Surrogate-model predictions

ML-estimated r2SCAN+rVV10 run on orthorhombic Pd₃B(001)/cubic Na₂O(110) junction (remark: this method failed a lab check: work of separation) finished: ideal work of separation = 1.96 J m-2
ML-estimated r2SCAN+rVV10 run on orthorhombic AlO₂H(100)/tetragonal BaTiO₃(100) junction finished: ideal work of separation = 0.9 J m-2
ML-estimated r2SCAN+rVV10 run on hexagonal Zn(0001)/rhombohedral BaGeF₆(101̄0) junction (remark: this method failed a lab check: work of separation) finished: ideal work of separation = 0.27 J m-2
ML-estimated r2SCAN+rVV10 run on orthorhombic Ni₂Si(100)/cubic AlP(111)A junction (remark: this method failed a lab check: work of separation) finished: ideal work of separation = 2.81 J m-2
ML-estimated r2SCAN+rVV10 run on hexagonal Ta₃AlC₂(0001)/rhombohedral B₆P(011̄2) junction (remark: this method failed a lab check: work of separation) finished: ideal work of separation = 5.04 J m-2
ML-estimated r2SCAN+rVV10 run on rhombohedral NiS(022̄1)/cubic BaS(100) junction (remark: this method failed a lab check: work of separation) finished: ideal work of separation = 0.7 J m-2
ML-estimated r2SCAN+rVV10 run on hexagonal InN(0001)A/hexagonal SrIn₂P₂(0001) junction finished: ideal work of separation = 2.2 J m-2
ML-estimated r2SCAN+rVV10 run on cubic ScS(100)/orthorhombic BaPd(111) junction finished: ideal work of separation = 0.75 J m-2
ML-estimated r2SCAN+rVV10 run on tetragonal CuAl₂(101)/cubic La(111) junction finished: ideal work of separation = 2.5 J m-2
ML-estimated r2SCAN+rVV10 run on rhombohedral PtCoO₂(0001)/orthorhombic AlGaN₂(100) [wurtzite (11-20)] junction (remark: this method failed a lab check: work of separation) finished: ideal work of separation = 4.34 J m-2
ML-estimated r2SCAN+rVV10 run on tetragonal AgGaSe₂(110)/cubic Na₂Se(111) junction finished: ideal work of separation = 0.28 J m-2
ML-estimated r2SCAN+rVV10 run on tetragonal Ta₄N₅(001)/tetragonal BAsO₄(100) junction (remark: this method failed a lab check: work of separation) finished: ideal work of separation = 1.13 J m-2